{"compound": "non-crystalline Mg₀.₅₉Si₀.₃₂Y₀.₀₉O₁.₃₇", "method": "ML-r2SCAN", "remark": "a learned potential made the glass", "estimated energy gap including band tails [eV]": 4.17}
{"compound": "amorphous As20Si13Se38Te29", "method": "ML-HSE06", "remark": "a learned potential made the glass", "estimated electronic gap not counting tail states [eV]": 1.92}
{"compound": "amorphous Si49La25Al17Y9 oxide", "method": "ML-r2SCAN", "remark": "a learned potential made the glass", "estimated energy gap including band tails [eV]": 4.50}
{"compound": "non-crystalline Te₀.₆₈As₀.₁₈Ge₀.₁₄", "method": "ML-HSE06", "remark": "a learned potential made the glass", "estimated electronic gap not counting tail states [eV]": 1.31}
{"compound": "Ta19.6Si10.5Ti3.7O44.4N21.9 glass", "method": "ML-r2SCAN", "remark": "a learned potential made the glass", "estimated energy gap including band tails [eV]": 2.31}
{"compound": "non-crystalline Te₀.₄₂Sb₀.₂₇S₀.₂₃Ge₀.₀₈", "method": "ML-HSE06", "remark": "a learned potential made the glass", "estimated electronic gap not counting tail states [eV]": 1.53}
{"compound": "amorphous Ge31Si9Se60", "method": "ML-HSE06", "remark": "a learned potential made the glass", "estimated electronic gap not counting tail states [eV]": 2.23}
{"compound": "Si0.77Sr0.15Ta0.08OxNy glass (N/(N+O) = 0.28)", "method": "ML-HSE06", "remark": "a learned potential made the glass", "estimated energy gap including band tails [eV]": 3.91}
{"compound": "amorphous Y51Al35La14 oxide", "method": "ML-r2SCAN", "remark": "a learned potential made the glass", "estimated energy gap including band tails [eV]": 4.11}
{"compound": "non-crystalline Al₀.₅₈Ga₀.₂₆Mg₀.₁₆O₁.₄₂", "method": "ML-r2SCAN", "remark": "a learned potential made the glass", "estimated energy gap including band tails [eV]": 3.61}
{"compound": "non-crystalline S₀.₆₃P₀.₂Ge₀.₀₉Sb₀.₀₈", "method": "ML-HSE06", "remark": "a learned potential made the glass", "estimated electronic gap not counting tail states [eV]": 2.90}
{"compound": "amorphous Al60Ti40 oxide", "method": "ML-r2SCAN", "remark": "a learned potential made the glass", "estimated energy gap including band tails [eV]": 3.05}
{"compound": "non-crystalline silicon aluminum lanthanum oxynitride (Si₀.₄₆Al₀.₃₅La₀.₁₉O₀.₈₈₃N₀.₅₆₅)", "method": "ML-HSE06", "remark": "a learned potential made the glass", "estimated energy gap including band tails [eV]": 4.16}
{"compound": "amorphous Si56Ta44 oxynitride with 29% N", "method": "ML-HSE06", "remark": "a learned potential made the glass", "estimated energy gap including band tails [eV]": 3.35}
{"compound": "non-crystalline silicon yttrium aluminum oxynitride (Si₀.₇₆Y₀.₁₄Al₀.₁O₁.₁₆₆N₀.₄₇₆)", "method": "ML-r2SCAN", "remark": "a learned potential made the glass", "estimated energy gap including band tails [eV]": 3.66}
{"compound": "non-crystalline Ge₀.₃₄S₀.₃₂Ga₀.₁₈Te₀.₁₆", "method": "ML-r²SCAN+D3", "remark": "a learned potential made the glass", "estimated electronic gap not counting tail states [eV]": 1.44}
{"compound": "amorphous La43Si30Al27 oxide", "method": "ML-HSE06", "remark": "a learned potential made the glass", "estimated energy gap including band tails [eV]": 5.54}
{"compound": "non-crystalline Ge₀.₅₆Se₀.₂₇Te₀.₁Si₀.₀₇", "method": "ML-HSE06", "remark": "a learned potential made the glass", "estimated electronic gap not counting tail states [eV]": 1.53}
{"compound": "non-crystalline S₀.₆₈Ge₀.₂Sb₀.₁₂", "method": "ML-r²SCAN+D3", "remark": "a learned potential made the glass", "estimated electronic gap not counting tail states [eV]": 2.26}
{"compound": "amorphous Sc40Al40Si14Sr6 oxide", "method": "ML-r2SCAN", "remark": "a learned potential made the glass", "estimated energy gap including band tails [eV]": 4.23}
{"compound": "amorphous As89Mg11 oxide", "method": "ML-HSE06", "remark": "a learned potential made the glass", "estimated energy gap including band tails [eV]": 4.31}
{"compound": "Ge23.3Y13.1O58.5N5.1 glass", "method": "ML-HSE06", "remark": "a learned potential made the glass", "estimated energy gap including band tails [eV]": 4.29}
{"compound": "amorphous Ge31Ga6S36Se27", "method": "ML-r²SCAN+D3", "remark": "a learned potential made the glass", "estimated electronic gap not counting tail states [eV]": 1.89}
{"compound": "non-crystalline Se₀.₇₇S₀.₂₃", "method": "ML-r²SCAN+D3", "remark": "a learned potential made the glass", "estimated electronic gap not counting tail states [eV]": 1.78}
{"compound": "non-crystalline Al₀.₄₅Si₀.₄₃Y₀.₁₂O₁.₇₁", "method": "ML-r2SCAN", "remark": "a learned potential made the glass", "estimated energy gap including band tails [eV]": 4.53}
{"compound": "non-crystalline Se₀.₅₁Sb₀.₃Ga₀.₁₂Ge₀.₀₇", "method": "ML-HSE06", "remark": "a learned potential made the glass", "estimated electronic gap not counting tail states [eV]": 1.77}
{"compound": "non-crystalline As₀.₅₆Se₀.₃₉S₀.₀₅", "method": "ML-HSE06", "remark": "a learned potential made the glass", "estimated electronic gap not counting tail states [eV]": 2.05}
{"compound": "amorphous Ge19Sb8Se73", "method": "ML-r²SCAN+D3", "remark": "a learned potential made the glass", "estimated electronic gap not counting tail states [eV]": 1.66}
{"compound": "non-crystalline silicon yttrium oxynitride (Si₀.₆₇Y₀.₃₃O₁.₅₂₃N₀.₂₀₈)", "method": "ML-HSE06", "remark": "a learned potential made the glass", "estimated energy gap including band tails [eV]": 4.97}
{"compound": "amorphous Si65Sr22Al13 oxide", "method": "ML-r2SCAN", "remark": "a learned potential made the glass", "estimated energy gap including band tails [eV]": 4.41}
{"compound": "non-crystalline silicon tantalum oxynitride (Si₀.₆₁Ta₀.₃₉O₁.₅₉₆N₀.₃₉₉)", "method": "ML-r2SCAN", "remark": "a learned potential made the glass", "estimated energy gap including band tails [eV]": 2.67}
{"compound": "non-crystalline Se₀.₅S₀.₃₈Sb₀.₁₂", "method": "ML-r²SCAN+D3", "remark": "a learned potential made the glass", "estimated electronic gap not counting tail states [eV]": 1.47}